Values estimated by a neural network.

With ML-DD-r2SCANH with spin-orbit coupling, we obtain for Cs<sub>4</sub>TeBr<sub>2</sub> (Cmmm) a predicted energy band gap of 3.34 eV. Calculations on Mg2La on Ge(001) with ML-r2SCAN with HSE06 band edges (remark: this method failed a lab check) yield an n-type Schottky barrier height of 0.30 eV. With ML-evGW0, we obtain for CsRbSc2O4 (P-6m2) a predicted energy band gap of 5.42 eV. With ML-r2SCAN+rVV10, we obtain for a film of cubic HfIr<sub>3</sub>(111) on cubic ZnS(100) (remark: this method failed a lab check) a work of separation W<sub>sep</sub> of 2.46 J/m². With ML-r2SCAN meta-GGA, we obtain for amorphous Ca67Si33 oxynitride with 37% N (remark: a learned potential made the glass) a zero-frequency dielectric constant of 13.1. Calculations on PdCu3 on Ge(111) with ML-r2SCAN meta-GGA yield a specific interfacial energy of 0.39 J/m². Calculations on SnCaRb<sub>2</sub>Cl<sub>6</sub> (P2<sub>1</sub>/c) with ML-r2SCAN+rVV10 yield an electron band mass of 1.05 m_e. Calculations on Ba7Zn23Sn28Pd3Au7 (P2/m) with ML-r2SCAN meta-GGA yield a direction-averaged coefficient of linear thermal expansion (CLTE) at 300 K of 16.4 ppm/K. With ML-HSE06 hybrid DFT, we obtain for Ba2Al2GeO3 (R32) a predicted energy band gap of 1.34 eV. Calculations on a neutral V<sub>Sr</sub> center in MnSr<sub>3</sub>P<sub>3</sub> (P6<sub>3</sub>/m) (Sr-rich conditions) with ML-r2SCAN meta-GGA yield an energy of formation of 3.38 eV. Calculations on PdSr<sub>6</sub>Sb<sub>2</sub> (P-62m) with ML-r2SCAN+rVV10 yield a modulus of rigidity (G) of 17.3 GPa. Calculations on amorphous Ga<sub>62</sub>Si<sub>38</sub> with ML-r2SCAN+D3 (remark: a learned potential made the glass) yield a predicted E<sub>g</sub> (without band tails) of 1.74 eV. With ML-r2SCAN meta-GGA, we obtain for W<sub>7</sub>In<sub>2</sub>Dy<sub>2</sub>K<sub>2</sub>O<sub>28</sub> (P-1) a bulk modulus K of 68 GPa. Calculations on a (110)-oriented surface of VCa<sub>2</sub>O<sub>4</sub> (I-42d) with ML-r2SCAN+U yield a surface energy σ of 0.82 J/m². With ML-r2SCAN meta-GGA, we obtain for Ga<sub>3</sub>Au<sub>4</sub>La<sub>2</sub>Ge (P-4m2) a predicted energy band gap of 0.00 eV. Calculations on Ir dissolved in Au at 850 K with ML-r2SCAN meta-GGA yield an intergranular segregation free energy of -0.06 eV.